Machine-learning estimates, not calculations

{"compound": "SiC", "space_group": "P63mc", "system": "Mo_C–V_C pair with charge +2, 4H", "method": "ML-predicted r2SCAN", "migration barrier [eV]": 5.66}
{"compound": "monoclinic HfO2", "system": "nearest-neighbour configuration of the Hf monovacancy and an interstitial Fe atom", "method": "ML-HSE06", "remark": "shallow levels aren't counted", "-3/-4 level, VBM-referenced [eV]": 5.14}